Learned estimates of DFT results for known or invented materials.

Calculations on Pb4Sn2S7 [No. 166] with ML-r2SCAN+rVV10 yield a B_0 of 45 GPa.
Calculations on PdIr3 [No. 194] with ML-DFT (r2SCAN) yield a B_0 of 321 GPa.